Estimates from a network trained on simulations for possibly hypothetical materials (not simulated directly):

Calculations on amorphous Ge30S24Se29Te17 with ML-r2SCAN with HSE06's shift (remark: a learned potential made the glass; this method failed a lab check) yield an estimated Tauc gap of 1.27 eV.
Calculations on amorphous Al2O3/P2O5-doped SiO2 (10.9 mol% Al2O3 and 3.4 mol% P2O5) with ML-r2SCAN with HSE06's shift (remark: a learned potential made the glass; this method failed a lab check) yield an estimated Tauc gap of 7.14 eV.
Calculations on amorphous Ti52In30Si18 oxynitride with 40% N with ML-r2SCAN with HSE06's shift (remark: a learned potential made the glass; this method failed a lab check) yield an estimated Tauc gap of 3.08 eV.
With ML-r2SCAN with HSE06's shift, we obtain for amorphous As33Ga26Te41 (remark: a learned potential made the glass; this method failed a lab check) an estimated Tauc gap of 0.86 eV.
Calculations on amorphous TiO2-PbO (29 mol% PbO, balance TiO2) with ML-r2SCAN with HSE06's shift (remark: a learned potential made the glass; this method failed a lab check) yield an estimated Tauc gap of 3.64 eV.
With ML-r2SCAN with HSE06's shift, we obtain for amorphous Al2O3/Ta2O5-doped HfO2 (12.6 mol% Al2O3 and 2.3 mol% Ta2O5) (remark: a learned potential made the glass; this method failed a lab check) an estimated Tauc gap of 5.35 eV.
Calculations on amorphous Hf51Al24Ta16Zr9 oxide with ML-r2SCAN with HSE06's shift (remark: a learned potential made the glass; this method failed a lab check) yield an estimated Tauc gap of 5.05 eV.
With ML-r2SCAN with HSE06's shift, we obtain for amorphous P2O5/SrO-doped SiO2 (13 mol% P2O5 and 10.2 mol% SrO) (remark: a learned potential made the glass; this method failed a lab check) an estimated Tauc gap of 7.31 eV.
With ML-r2SCAN with HSE06's shift, we obtain for amorphous Zr81Nb19 oxide (remark: a learned potential made the glass; this method failed a lab check) an estimated Tauc gap of 4.46 eV.
Calculations on amorphous ZrO2-Al2O3-TiO2 (26.2 mol% TiO2 and 19 mol% Al2O3, balance ZrO2) with ML-r2SCAN with HSE06's shift (remark: a learned potential made the glass; this method failed a lab check) yield an estimated Tauc gap of 4.40 eV.
With ML-r2SCAN with HSE06's shift, we obtain for amorphous Sb19Se41Te40 (remark: a learned potential made the glass; this method failed a lab check) an estimated Tauc gap of 0.75 eV.
Calculations on amorphous Ge44Hf31Nb25 oxide with ML-r2SCAN with HSE06's shift (remark: a learned potential made the glass; this method failed a lab check) yield an estimated Tauc gap of 4.61 eV.
Calculations on amorphous Se53Ta30Te17 with ML-r2SCAN with HSE06's shift (remark: a learned potential made the glass; this method failed a lab check) yield an estimated Tauc gap of 1.70 eV.
Calculations on amorphous Ta2O5-WO3-SiO2-BaO (22.9 mol% SiO2, 20.5 mol% Ta2O5 and 18.1 mol% BaO, balance WO3) with ML-r2SCAN with HSE06's shift (remark: a learned potential made the glass; this method failed a lab check) yield an estimated Tauc gap of 4.40 eV.
Calculations on amorphous Sb18Te65S17 with ML-r2SCAN with HSE06's shift (remark: a learned potential made the glass; this method failed a lab check) yield an estimated Tauc gap of 0.60 eV.
Calculations on amorphous HfO2-ZrO2-Nb2O5-Al2O3 (36.8 mol% ZrO2, 12.3 mol% Nb2O5 and 10.4 mol% Al2O3, balance HfO2) with ML-r2SCAN with HSE06's shift (remark: a learned potential made the glass; this method failed a lab check) yield an estimated Tauc gap of 4.46 eV.